## single-layer WSSe (S side down)/Ru (10-11) interface
ML-r²SCAN+rVV10 with HSE06 band edges results
remark: this method failed a lab check
electron barrier: 0.74 eV